Estimated by a model fitted to DFT

estimated r2SCAN+rVV10 gives P213 PtAl(111) on P3121 IrGe4(0001) a work of separation per unit area of 2.9 J m-2.
estimated r2SCAN+rVV10 predicts that hexagonal Zr<sub>5</sub>Ge<sub>3</sub>(10-10) on a zinc-blende BeTe(110) substrate (remark: this method failed a lab check: work of separation) has a work of separation per unit area of 1.86 J m-2.
estimated r2SCAN+rVV10 gives Pt<sub>3</sub>Sn(111) in contact with ζ-Fe2N-type Mo<sub>2</sub>C(110) (remark: this method has passed no lab check, and failed one on pairs that react) an interface separation energy of 3.75 J m-2.
estimated r2SCAN+rVV10 gives cubic HoTl(100) on a hexagonal GaN(11-20) substrate (remark: this method failed a lab check: work of separation) a work of separation per unit area of 3.04 J m-2.